Surrogate-model predictions

{"formula": "P6/mmm TiB2(10-12) grown on Cmcm CaAg(111)", "xc": "ML-predicted r2SCAN+rVV10", "ideal work of separation (W_sep) [J/m^2]": 2.31}